At the ML-r2SCAN+rVV10 level, amorphous Ta45Si36Y19 oxide (remark: a learned potential made the glass) shows a mass density ρm of 5.46 g/cc. At the ML-r2SCAN meta-GGA level, Co68Nb32 amorphous alloy (remark: a learned potential made the glass) shows a mass density ρm of 8.89 g/cc. According to ML-r2SCAN+rVV10, a-(Al2O3)0.299(GeO2)0.481(TiO2)0.221 (remark: a learned potential made the glass) has a mass density ρm of 3.76 g/cc. According to ML-r2SCAN+rVV10, amorphous Co55Si45 oxide (remark: a learned potential made the glass) has a mass density ρm of 3.53 g/cc. According to ML-r2SCAN+rVV10, a-(SiO2)0.609(Ga2O3)0.149(ZnO)0.241 (remark: a learned potential made the glass) has a mass density ρm of 3.36 g/cc. At the ML-r2SCAN+rVV10 level, a-(HfO2)0.76(ZrO2)0.21(BaO)0.03 (remark: a learned potential made the glass) shows a mass density ρm of 8.49 g/cc. At the ML-r2SCAN+rVV10 level, a-(Ta2O5)0.713(Nb2O5)0.139(HfO2)0.148 (remark: a learned potential made the glass) shows a mass density ρm of 7.09 g/cc. At the ML-r2SCAN+rVV10 level, a-(HfO2)0.391(SnO2)0.283(SiO2)0.239(In2O3)0.087 (remark: a learned potential made the glass) shows a mass density ρm of 6.68 g/cc. At the ML-r2SCAN+rVV10 level, amorphous Ta81Hf12Pt7 oxide (remark: a learned potential made the glass) shows a mass density ρm of 7.79 g/cc. At the ML-r2SCAN meta-GGA level, a-Ir65Ti10N25 (remark: a learned potential made the glass) shows a mass density ρm of 14.60 g/cc. At the ML-r2SCAN+rVV10 level, amorphous In61Si20Al19 oxide (remark: a learned potential made the glass) shows a mass density ρm of 5.34 g/cc. According to ML-r2SCAN meta-GGA, a-Ni52Ir33Si2N13 (remark: a learned potential made the glass) has a mass density ρm of 13.45 g/cc. At the ML-r2SCAN+rVV10 level, a-(ZrO2)0.64(HfO2)0.29(SiO2)0.07 (remark: a learned potential made the glass) shows a mass density ρm of 6.46 g/cc. According to ML-r2SCAN+rVV10, a-(Ta2O5)0.91(La2O3)0.09 (remark: a learned potential made the glass) has a mass density ρm of 7.45 g/cc. According to ML-r2SCAN+rVV10, a-Si21Sb26Te53 (remark: a learned potential made the glass) has a mass density ρm of 5.05 g/cc. According to ML-r2SCAN+rVV10, a-(ZrO2)0.51(TiO2)0.35(WO3)0.14 (remark: a learned potential made the glass) has a mass density ρm of 5.24 g/cc. At the ML-r2SCAN meta-GGA level, amorphous Mo75Fe14B11 (remark: a learned potential made the glass) shows a mass density ρm of 9.37 g/cc. According to ML-r2SCAN+rVV10, a-(In2O3)0.37(SiO2)0.603(ZnO)0.027 (remark: a learned potential made the glass) has a mass density ρm of 4.82 g/cc. According to ML-r2SCAN+rVV10, amorphous B42Al36Ti22 oxide (remark: a learned potential made the glass) has a mass density ρm of 2.80 g/cc. According to ML-r2SCAN+rVV10, a-(BaO)0.94(PbO)0.06 (remark: a learned potential made the glass) has a mass density ρm of 5.69 g/cc. According to ML-r2SCAN+rVV10, amorphous Zr55N35Ba10 oxide (remark: a learned potential made the glass) has a mass density ρm of 4.91 g/cc. At the ML-r2SCAN+rVV10 level, a-Al0.52Ti0.48O1.02N0.48 (remark: a learned potential made the glass) shows a mass density ρm of 3.66 g/cc. According to ML-r2SCAN+rVV10, amorphous As33Sb13In7S47 (remark: a learned potential made the glass) has a mass density ρm of 4.02 g/cc. At the ML-r2SCAN+rVV10 level, a-(GeO2)0.447(SiO2)0.436(Nb2O5)0.067(Ga2O3)0.05 (remark: a learned potential made the glass) shows a mass density ρm of 3.19 g/cc.